Surrogate-model predictions:

| Compound | Symmetry | System | Theory | VBM depth below vacuum [eV] |
|---|---|---|---|---|
| CsB4O6 | P21/c | (10-1) surface | ML-r2SCAN meta-GGA | 5.05 |
| rubidium germanium chloride (RbGeCl3) | Pna21, #33 | (0 1 0)-oriented surface | ML-r²SCAN+rVV10 | 5.95 |
| Ga1 Na1 Te4 Zn2 (1 0 2) surface | I-42m, #121 | - | ML-r2SCAN meta-GGA | 5.36 |
| Ac2 Cs2 O10 Ti3 (0 0 1) surface | I4/mmm, #139 | - | ML-r²SCAN+U | 2.99 |